Surrogate-model predictions

alpha-Al2O3 (R-3c), Ta on Al's site next to interstitial Cu by estimated DFT-HSE06 → binding energy of the complex for Ta_Al•• + Cu_i• → (Ta_Al–Cu_i)••• (isolated defects minus complex) -0.43 eV
c-In2O3, rhenium-germanium pair (ReIn–GeIn) by ML-DFT-HSE06 (remark: shallow levels aren't counted) → (4+/3+) level relative to the valence band maximum 1.69 eV
C-type Sc2O3, zinc-magnesium pair (ZnSc–MgSc) by ML-predicted DFT-HSE06 → binding energy of the complex for Mg_Sc′ + Zn_Sc× → (Mg_Sc–Zn_Sc)′ (isolated defects minus complex) 0.19 eV
zinc-blende InP (F-43m), Nb on In's site next to S on P's site by surrogate DFT-HSE06 → binding energy of the complex for Fermi energy at the valence band edge (isolated defects minus complex) -0.93 eV
sinoite (Si2N2O), oxygen-gallium pair (ON–GaN) by ML-DFT-HSE06 → binding energy of the complex for neutral pair from neutral constituents (isolated defects minus complex) 2.14 eV
diamond-cubic Ge, cadmium–vacancy pair moving on the germanium sublattice, q=+2 by ML-predicted DFT-HSE06 → migration barrier 1.1 eV
alpha-quartz SiO2 (P3221), strontium-aluminum pair (SrSi–AlSi) by ML-DFT-HSE06 (remark: shallow levels aren't counted) → (2−/3−) level's depth below the conduction band minimum 2.98 eV
HfZrO4 (Pc), indium-calcium pair (InHf–CaZr), an ordered alloy by ML-DFT-HSE06 → binding energy of the complex for Ca_Zr′′ + In_Hf′ → (Ca_Zr–In_Hf)′′′ (isolated defects minus complex) -0.25 eV
zinc-blende SiC, sulfur-magnesium pair (SC–MgC) by ML-estimated DFT-HSE06 (remark: shallow levels aren't counted) → (2+/+) level's depth below the conduction band minimum 1.53 eV
rock-salt TiN, copper–vacancy pair moving on the nitrogen sublattice by estimated DFT-r2SCAN → migration barrier 3.28 eV
cubic AlAs, iron-cadmium pair (Fe_i–Cd_Al) by ML-predicted DFT-HSE06 → binding energy of the complex for Cd_Al′ + Fe_i× → (Cd_Al–Fe_i)′ (isolated defects minus complex) 0.15 eV
anatase TiO2 (I41/amd), manganese-indium pair (MnTi–InTi) by estimated DFT-HSE06 (remark: shallow levels aren't counted) → (0/−) level relative to the valence band maximum 1.39 eV
rutile GeO2, vacancy-tungsten pair (VGe–WGe) by surrogate DFT-HSE06 (remark: shallow levels aren't counted) → (−/2−) level's depth below the conduction band minimum 2.21 eV
alpha-GaN, carbon-arsenic pair (CGa–AsGa) by ML-predicted DFT-HSE06 → binding energy of the complex for As_Ga•• + C_Ga• → (As_Ga–C_Ga)••• (isolated defects minus complex) -0.12 eV
HfO2 (Pca21), F on O's site next to S on O's site by ML-estimated DFT-HSE06 (remark: shallow levels aren't counted) → (+/−) level's depth below the conduction band minimum 0.69 eV
wurtzite ZnO, nickel-lithium pair (Ni_i–Li_Zn) by surrogate DFT-HSE06 → binding energy of the complex for Fermi energy at mid-gap (isolated defects minus complex) 1.51 eV